Q: What does ML-HSE06+SOC give for the In0.8125Ga0.1875As0.8125Sb0.1875/Al0.125In0.875As heterojunction (substrate: AlP(001)) (remark: this method failed a lab check)?
A: The conduction-band offset (second layer minus the first layer) is 0.09 eV.

Task: estimate the ML-HSE06+SOC result for the CdS0.4375Se0.3125Te0.25/InSb0.125As0.875 heterojunction (substrate: ZnTe(110)) (remark: this method failed a lab check).
Answer: conduction-band offset (second layer minus the first layer) -0.37 eV

Task: estimate the ML-HSE06+SOC result for CdS/Al0.25Ga0.75As0.5Sb0.5 on GaAs(001) (remark: this method failed a lab check).
Answer: conduction-band offset (second layer minus the first layer) 0.90 eV

Q: What does ML-HSE06+SOC give for the AlAs/Mg0.125Zn0.875Te heterojunction (substrate: GaAs(001)) (remark: this method failed a lab check)?
A: The conduction-band offset (second layer minus the first layer) is 0.35 eV.